Estimates from a network trained on simulations for possibly hypothetical materials

[ML-r²SCAN] Ag (Fm-3m), dilute In solute: E_sol relative to the pure solute element = -0.28 eV
[ML-r²SCAN] Ge6B7 (Cm): formation energy = 0.16 eV per atom
[ML-r²SCAN with HSE06 band edges] LaCuS2 (P2_1/c), Ca on the La site, in the growth that favours it most (remark: further charges may be stable): defect formation energy E^f for a mid-gap Fermi level = 0.01 eV
[ML-r²SCAN] Sr45In9Au6N10 (P-3m1): formation energy = -0.62 eV per atom
[ML-r²SCAN+rVV10] double-layer ThTe2 (remark: this method failed a lab check): separation energy per unit area = 0.255 J m⁻²
[ML-r²SCAN] KAlZnAs2S6 (Pmmn) (remark: without LO-TO splitting): top zone-centre optical mode = 473 cm-1
[an ML model of a dielectric-dependent hybrid with spin–orbit coupling] SrZr0.25Sn0.75O3/BiAl0.5Ga0.5O3 heterojunction on a (001) SrTiO3 substrate (remark: this method failed a lab check): E_v(SrZr0.25Sn0.75O3) - E_v(BiAl0.5Ga0.5O3) = -1.40 eV
[ML-r²SCAN+rVV10] ZnIn2SiAs (P-4m2): intraband plasma frequency = 4.52 eV
[ML-r²SCAN] ordered K0.75Li0.25In8Ag4(20-1) slab (C2/m): r2SCAN E_ad(CO) = -0.42 eV
[ML-r²SCAN] Mn (Im-3m), dilute Ir solute: E_sol relative to the pure solute element = -0.97 eV
[ML-r²SCAN] Ga4Fe2Te2Ru (Pca21), (100) surface: γ_surf = 0.73 J m⁻²
[ML-r²SCAN+rVV10] amorphous SiYSrPbOxNy (Si:Y:Sr:Pb = 41:32:19:8, O:N = 54:46) (remark: a learned potential made the glass): E_form = -2.39 eV per atom